The following values are all machine-learning estimates of the named functional's results, rather than calculations or measurements. Some random noise has been added.

With ML-predicted DFT-HSE06, the binding energy (positive if they attract) (between neutral defects) for a phosphorus substitutional on magnesium adjacent to interstitial carbon (P_Mg–C_i) in MgO (magnesium oxide) (Fm-3m) is 5.49 eV.
The ML-predicted DFT-HSE06 functional places the pair binding energy (neutral defects, > 0 is attractive) for a defect pair of a Mn interstitial and As replacing Hf in monoclinic HfO₂ (P2₁/c, monoclinic) at 2.2 eV.
The ML-predicted DFT-HSE06 number for the complex binding energy for neutral pair from neutral constituents (positive means attraction) of the Br(Te)–Nᵢ pair in cubic cadmium telluride is 1.3 eV.
ML-predicted DFT-HSE06 | a bromine dopant on an arsenic site complexed with a tin dopant on a gallium site in CuAu-I ordered In₀.₅Ga₀.₅As (long-range-ordered alloy) | binding energy (positive if they attract) (between neutral defects) | 0.5 eV
Note that the ML-predicted DFT-HSE06 association energy for neutral defects (positive if bound) for the Zr–S complex (Zr_i–S_i) in ferroelectric orthorhombic HfO2 is about 4.90 eV.
For reference, the ML-predicted DFT-HSE06 binding energy (isolated defects minus complex) for neutral pair from neutral constituents for a Na–Si defect pair (Na_{i}–Si_{Mo}) in 2H-molybdenum disulphide is 1.3 eV.
The ML-predicted DFT-HSE06 data give the binding energy Eb (neutral pair from neutral constituents, energy cost of separating the pair) for the Ni-Sb pair (Ni_Ge–Sb_O) in rutile GeO2 as 2.3 eV.
The ML-predicted DFT-HSE06 data give the binding energy of the complex (energy cost of separating the pair) for neutral pair from neutral constituents for the molybdenum–aluminum complex (Moᵢ–Alᵢ) in cubic BAs as 1.20 eV.
Here the association energy (positive if bound) for neutral pair from neutral constituents for As on Ge's site next to interstitial Sc in rutile GeO2 (P42/mnm) is given by ML-predicted DFT-HSE06 as 1.2 eV.
Based on ML-predicted DFT-HSE06, the pair binding energy (energy cost of separating the pair) for neutral pair from neutral constituents for Bi on N's site next to Cu on Si's site in Si2N2O (Cmc21) is estimated at 4.9 eV.
According to ML-predicted DFT-HSE06, the complex binding energy (neutral pair from neutral constituents, positive if bound) for La-site Sn neighboring Al-site Au in rhombohedral LaAlO3 equals 3.54 eV.
Result for In on Zr's site next to interstitial Co in monoclinic ZrO2 (P21/c), ML-predicted DFT-HSE06 level, binding energy (positive if they attract) (between neutral defects): 3.84 eV.
System: a complex of platinum incorporated on the titanium sublattice and nickel incorporated on the strontium sublattice in antiferrodistortive SrTiO$_3$; functional: ML-predicted DFT-HSE06; pairing energy (neutral defects, positive means attraction): about 1.6 eV.
Evaluating the neutral binding energy (referenced to the two isolated neutral defects, positive if pairing is favoured) for a complex of iron substituting for Mo and one iron atom adsorbed on the sheet at nearest-neighbour separation in molybdenum diselenide monolayer with ML-predicted DFT-HSE06 gives 2.94 eV.
In ML-predicted DFT-HSE06, the neutral complex binding energy associated with substitutional nitrogen on the Mo site in the first coordination shell of an added gold atom on top of the layer in molybdenum ditelluride monolayer is 2.67 eV.
